Crystal; Symmetry; System; Functional; Remark; Result
triclinic ordered In0.75Ga0.25As; #2; point defect As_{Ga}; ML-r2SCAN+rVV10 with HSE06 band edges; further charges may be stable; trap level Et − Ev (+/0) 0.52 eV
rhombohedral In2 Mg2 Se5; #160; -; ML-r2SCAN and r2SCAN+rVV10; -; static dielectric constant κ 11.1
SbTeS2I; R3m; -; ML-HSE06+D3; -; enthalpy of formation -0.12 eV per atom
triclinic ordered Cs1.5K0.5HfBr1.5Cl4.5; #2; point defect V_{Cl}[0], Cl-rich; ML-r2SCAN+rVV10; -; formation enthalpy 4.30 eV